Estimates for ideal, clean interfaces

* orthorhombic ZrSi(010)/B2 NdCd(100): ML-predicted r²SCAN+rVV10 work of separation 2.89 J/m²
* cubic C(110)/tetragonal BaO2(110): ML-predicted r²SCAN+rVV10 work of separation 0.68 J/m²
* cubic Ir(100)/rhombohedral Bi2Te2S(0001): ML-predicted r²SCAN+rVV10 (remark: this method failed a lab check: work of separation) work of separation 1.71 J/m²
* hexagonal Ru(10-11)/body-centered cubic Nb(110): ML-predicted r²SCAN+rVV10 work of separation 5.68 J/m²
* monoclinic NbSb2(10-1)/orthorhombic V6Si5(010): ML-predicted r²SCAN+rVV10 work of separation 2 J/m²
* orthorhombic ZrSi(010)/cubic YB12(111): ML-predicted r²SCAN+rVV10 work of separation 4.03 J/m²
* orthorhombic PbBr2(101)/orthorhombic Cu3AsS4(110): ML-predicted r²SCAN+rVV10 work of separation 0.29 J/m²
* cubic Nb3Sn(100)/hexagonal Si3N4(10-10): ML-predicted r²SCAN+rVV10 (remark: this method failed a lab check: work of separation) work of separation 2.79 J/m²
* orthorhombic Ti9Se2(100)/orthorhombic TlF3(101): ML-predicted r²SCAN+rVV10 (remark: this method failed a lab check: work of separation) work of separation 7.46 J/m²
* rhombohedral Ni3C(11-23)/CdI2-type PdTe2(0001): ML-predicted r²SCAN+rVV10 work of separation 2.09 J/m²
* Pm-3m BaNbO3(100) on P4/mmm CoPt(101): ML-predicted r²SCAN+rVV10 work of separation 2.35 J/m²
* cubic RuAl(100)/tetragonal Mo2N(001): ML-predicted r²SCAN+rVV10 work of separation 6.04 J/m²
* hexagonal LiPd(10-10)/tetragonal Ti5Se4(100): ML-predicted r²SCAN+rVV10 work of separation 1.82 J/m²
* monoclinic TaAs2(20-1)/cubic Ge(111): ML-predicted r²SCAN+rVV10 (remark: this method failed a lab check: work of separation) work of separation 1.73 J/m²
* Pd(111) on HfO2(001) (baddeleyite structure): ML-predicted r²SCAN+rVV10 (remark: this method failed a lab check: a work of adhesion's change between two substrates) work of separation 1.35 J/m²
* Ca(001) on a ζ-Fe2N-structured Mo2C(101) substrate: ML-predicted r²SCAN+rVV10 (remark: this method has passed no lab check, and failed one on pairs that react) work of separation 2.28 J/m²
* zinc-blende BN(110)/cubic pyrochlore Ca2Ta2O7(100): ML-predicted r²SCAN+rVV10 work of separation 1.29 J/m²
* cubic LaSe(100)/antiferroelectric PbZrO3(001): ML-predicted r²SCAN+rVV10 (remark: this method failed a lab check: work of separation) work of separation 2.13 J/m²
* trigonal SrZn2As2(10-11)/orthorhombic CaCl2(010): ML-predicted r²SCAN+rVV10 work of separation 0.4 J/m²
* hexagonal Zr(0001)/rhombohedral GeTe(11-20): ML-predicted r²SCAN+rVV10 (remark: this method failed a lab check: work of separation) work of separation 2.58 J/m²
* Cu3Au(111) on an Al-terminated aluminium diboride-structured AlB2(0001) substrate: ML-predicted r²SCAN+rVV10 (remark: this method has passed no lab check, and failed one on pairs that react) work of separation 3.09 J/m²
* Mn5Si3-type Ti5Si3(0001)/hexagonal PdTe(0001): ML-predicted r²SCAN+rVV10 work of separation 4.22 J/m²
* hexagonal VP(10-10)/trigonal Ni2In3(01-11): ML-predicted r²SCAN+rVV10 work of separation 1.94 J/m²
* tetragonal Pt3Ge(101)/cubic Si(110): ML-predicted r²SCAN+rVV10 (remark: this method failed a lab check: work of separation) work of separation 3.25 J/m²